Neural-network predictions for materials that may not exist

amorphous (B<sub>2</sub>O<sub>3</sub>)<sub>0.82</sub>(Ta<sub>2</sub>O<sub>5</sub>)<sub>0.18</sub> / ML-r²SCAN+rVV10 (remark: a learned potential made the glass) / dens.: 3.33 g/cm³
amorphous (ZrO<sub>2</sub>)<sub>0.715</sub>(TeO<sub>2</sub>)<sub>0.249</sub>(Ga<sub>2</sub>O<sub>3</sub>)<sub>0.036</sub> / ML-r²SCAN+rVV10 (remark: a learned potential made the glass) / dens.: 5.40 g/cm³
amorphous Ta<sub>45</sub>Zr<sub>21</sub>Ti<sub>12</sub>Te<sub>22</sub> (at.%) / ML-r2SCAN (remark: a learned potential made the glass) / dens.: 10.47 g/cm³
amorphous Ga<sub>83</sub>P<sub>17</sub> (at.%) / ML-r²SCAN+rVV10 (remark: a learned potential made the glass) / dens.: 5.36 g/cm³
amorphous (Ta<sub>2</sub>O<sub>5</sub>)<sub>0.46</sub>(HfO<sub>2</sub>)<sub>0.467</sub>(ZrO<sub>2</sub>)<sub>0.073</sub> / ML-r²SCAN+rVV10 (remark: a learned potential made the glass) / dens.: 8.07 g/cm³
amorphous Ni53Hf41Mo6 / ML-r2SCAN (remark: a learned potential made the glass) / dens.: 12.15 g/cm³
amorphous Si<sub>6</sub>As<sub>28</sub>Te<sub>28</sub>Se<sub>38</sub> (at.%) / ML-r²SCAN+rVV10 (remark: a learned potential made the glass) / dens.: 4.67 g/cm³
amorphous Si<sub>67</sub>B<sub>33</sub> (at.%) / ML-r2SCAN (remark: a learned potential made the glass) / dens.: 4.02 g/cm³
amorphous Ge<sub>5</sub>Te<sub>95</sub> (at.%) / ML-r²SCAN+rVV10 (remark: a learned potential made the glass) / dens.: 5.69 g/cm³
amorphous (Al<sub>2</sub>O<sub>3</sub>)<sub>0.351</sub>(TiO<sub>2</sub>)<sub>0.405</sub>(ZrO<sub>2</sub>)<sub>0.243</sub> / ML-r²SCAN+rVV10 (remark: a learned potential made the glass) / dens.: 3.92 g/cm³
amorphous W<sub>0.69</sub>Ta<sub>0.31</sub>O<sub>1.393</sub>N<sub>0.968</sub> / ML-r²SCAN+rVV10 (remark: a learned potential made the glass) / dens.: 8.15 g/cm³
amorphous B45Si35K20 oxide / ML-r²SCAN+rVV10 (remark: a learned potential made the glass) / dens.: 2.09 g/cm³